Surrogate-model predictions

estimated r²SCAN+rVV10 gives the hexagonal Ti₅Si₃(101̄0)/cubic PbSe(100) interface (remark: this method failed a lab check: work of separation) a work of separation per unit area of 2.37 J/m2.
estimated r²SCAN+rVV10 predicts that the cubic TaN(100)/tetragonal FePt(100) interface has a work of separation per unit area of 3.17 J/m2.
estimated r²SCAN+rVV10 gives the tetragonal VNi₃(101)/cubic Mg₂Ge(110) interface (remark: this method failed a lab check: work of separation) a work of separation per unit area of 3.17 J/m2.
estimated r²SCAN+rVV10 predicts that the tetragonal Zr₅Te₄(110)/trigonal Si₃N₄(101̄0) interface (remark: this method failed a lab check: work of separation) has a work of separation per unit area of 1.74 J/m2.
estimated r²SCAN+rVV10 gives Pb(111) on WO2(100) (tugarinovite structure) (remark: this method has passed no lab check, and failed one on pairs that react) an interface separation energy of 0.8 J/m2.
estimated r²SCAN+rVV10 gives the cubic ZrIr₃(100)/orthorhombic Sr₂Nb₂O₇(010) interface (remark: this method failed a lab check: work of separation) a work of separation per unit area of 1.55 J/m2.
estimated r²SCAN+rVV10 gives the cubic Al(110)/cubic LaMg(100) interface a work of separation per unit area of 2.45 J/m2.
estimated r²SCAN+rVV10 predicts that the hexagonal MgTe(101̄0)/rhombohedral Ga₂O₃(101̄1) interface has a work of separation per unit area of 1.29 J/m2.